Machine-learning estimates, not calculations

## SiC, interstitial Ta atom in charge state +2, 3C
ML-r2SCAN results
migration energy: 1.84 eV

## Al2O3, Si_O with a neighbouring V_O [-2], θ-phase
surrogate r2SCAN results
rate-limiting migration barrier: 4.29 eV

## ZnTe (space group F-43m), P interstitial, q = +1, zinc-blende
ML-r2SCAN results
kinetic barrier to long-range diffusion: 0.53 eV

## LaAlO3 (space group R-3c), Si in interstitial configuration, q = 0, rhombohedral
ML-estimated HSE06 results
migration enthalpy: 1.44 eV

## GaAs (space group F-43m), Hf on interstitial sites carrying total charge +2, zinc-blende
ML-predicted r2SCAN results
diffusion barrier: 1.74 eV

## Sc2O3 (space group Ia-3), manganese migration by the interstitial mechanism, bixbyite, charge +3
ML-estimated r2SCAN results
energy barrier for diffusion (excluding formation): 1.34 eV

## InGaAs2 (space group P-4m2), interstitial Ba diffusion, ordered zinc-blende, charge +2
ML-estimated HSE06 results
rate-limiting migration barrier: 1.22 eV

## orthorhombic Si2N2O, Cl on the N site paired with a N vacancy in the -1 charge state
ML-estimated r2SCAN results
activation energy for migration: 4.62 eV

## In2O3 (space group Ia-3), 0 state of Pd in interstitial configuration, bixbyite
ML-estimated HSE06 results
kinetic barrier to long-range diffusion: 0.62 eV

## Ir (space group Fm-3m), He on interstitial sites, fcc
surrogate r2SCAN results
kinetic barrier to long-range diffusion: 0.39 eV

## ZnO (space group P63mc), Ge migration by the vacancy mechanism, wurtzite, on Zn's site, paired with a vacancy of Zn, charge 0
ML-predicted r2SCAN results
migration barrier: 1.7 eV

## AlN (space group P63mc), migration of interstitial Pd, wurtzite, charge +2
ML-r2SCAN results
migration energy: 1.61 eV

## BAs, Ta_i [+2], zinc-blende
ML-predicted HSE06 results
hopping barrier for long-range diffusion: 2.2 eV

## BN, Li_B bound to a nearest-neighbour B vacancy in charge state -5, zinc-blende
ML-HSE06 results
migration energy: 3.07 eV

## Ru (space group P63/mmc), Ru-site S with an adjacent Ru vacancy, hcp
ML-estimated r2SCAN results
activation energy for migration: 1.77 eV

## InP, Cr interstitial carrying total charge +3, zinc-blende
ML-r2SCAN results
activation energy for migration: 1.52 eV